Estimates, from a fitted model

Columns: ML-estimated volume per atom [Å³]; ML-estimated melting point [K]; ML-estimated modulus of elasticity [GPa]
Ba0.5Ca0.5WO4, 14.5 1662 85
Ba3TaAs3Se, 32 1816 51
Pb7BrF6, 21 739 40.2
TeAsH15C6Cl2, 11.8 345 12.8
Ag2CoCl4, 22 661 20.9
La3ClO8, 15.0 1757 91
SrInSi, 27 1247 72
PbC2I2.4Cr0.6N4O2, 24 708 19.7
Rb2Pt3, 27 1200 53
Ho2InFeO6, 12.2 2008 192
Ca0.62Eu0.38ZrO3, 13.2 2378 210
Dy2AlGe4Pt6, 17.1 1570 134
Cs2PbBr6, 36 768 14.5
CsAsBr6, 34 503 12.9
Sr2YCu3Pb2O8, 14.2 1522 135
TiH6C6S2N4, 12.6 542 19.2
Cs2Ba3Ge2Se8, 34 1244 28.8
Hg(CAs)2 (space group Pn-3m), 23 666 33.1
Li2HgPClO4, 13.1 1008 69
K4CdBi2H12Se4O4, 17.2 592 23.8
TlZn2S2, 22 1172 48.4
Zr3V2AsO3F13, 14.3 1208 86
Ce9Si26As12, 21 1519 125
Gd2MnGa2Se3S4, 23 1356 64
Mg2Ga2SbRh5, 14.7 1657 187
AlBr3H5MoO5, 15.3 575 29.6
YSi2Ir3, 15.7 2335 289
Si2S, 20 1289 69
Rb3LuCl6, 34 1094 21.1
GaAs2H6NO6, 10.4 630 42.5
GaH3NCl3, 17.7 440 17.1
ErGa5Pt, 18.1 1238 121